Machine-learning estimates for real and hypothetical materials (not first-principles results).

Within ML-r2SCAN+rVV10 with HSE06 band edges, PdAs₂ (100) [Pa3̄]/SiO₂ (101̄0) [P3₂21], lattice match 3 (remark: this method failed a lab check) is found to have a p-type Schottky barrier of 3.93 eV.
Within ML-r2SCAN+rVV10 with HSE06 band edges, MoO₂ (100) [P4₂/mnm]/InVO₄ (001) [Cmcm], lattice match 2 (remark: this method failed a lab check) is found to have a p-type Schottky barrier of 2.93 eV.
Within ML-r2SCAN+rVV10 with HSE06 band edges, Pm-3m SrMg(111) on I4/mcm SrS2(001) (remark: this method failed a lab check) is found to have a p-type Schottky barrier of 1.67 eV.
Within ML-r2SCAN+rVV10 with HSE06 band edges, HoHg (110) [Pm3̄m]/CsH (100) [Fm3̄m] (remark: this method failed a lab check; 4f levels left out) is found to have a p-type Schottky barrier of 3.04 eV.